Crystal & Theory & Unrelaxed separation energy per unit area [J/m2] \\
\hline
Mo(100) contact to 1L InSe & ML-r2SCAN+rVV10 & 4.78 \\
monolayer SnS2 on ZrSiSe & ML-r2SCAN+rVV10 & 0.23 \\
monolayer ZrS2 on Mo(111) & ML-r2SCAN+rVV10 & 2.56 \\
Ag(100) contact to 1L Bi$_{2}$Se$_{3}$ & ML-r2SCAN+rVV10 & 0.83 \\